Estimates, from a fitted model

compound | ML-estimated bulk modulus [gigapascals]
Mn$_{3}$Bi$_{2}$ intermetallic: 39.8
Ca$_{2}$GeSe$_{5}$Si: 42.6
DySnCd intermetallic (P$\bar{6}$2m, hexagonal): 64
Al$_{4}$C$_{4}$Ge: 167
TaN0.8714O0.0556: 316
C$_{6}$NNa$_{7}$O$_{9}$W$_{2}$: 32.7
SbTe$_{2}$: 35.3
I$_{3}$N$_{5}$Si$_{3}$Zn$_{3}$: 57
Ba$_{3}$Dy$_{2}$I$_{2}$O$_{5}$: 52
manganese cobalt sulfide (MnCoS$_{2}$): 70
Eu$_{9}$Lu$_{4}$O$_{17}$Si$_{7}$: 101
titanium iron oxide (Ti$_{1.6}$Fe$_{1.4}$O$_{4}$): 164
barium cobalt oxide (Ba$_{3}$Co$_{2}$O$_{6}$) (R$\bar{3}$c, rhombohedral): 107
Cl$_{2}$H$_{8}$O$_{4}$Zn: 23.0
YbGa2Co3: 139
Br$_{2}$Co$_{2}$O$_{5}$Sr$_{3}$: 72
iron cobalt arsenide (Fe$_{0.21}$Co$_{0.79}$As$_{2}$): 143
Zr$_{2}$Al$_{5}$ intermetallic: 107
ReAg2O4: 48.4
CeGe2Te2: 49.2
Li$_{2}$MnS$_{2}$Sr$_{2}$Te$_{2}$: 40.6
In1.98Sn0.02O3.026: 180
BLi$_{2}$O$_{8}$S$_{2}$: 34.9
Y$_{0.5}$Nd$_{0.5}$As$_{12}$Fe$_{4}$: 119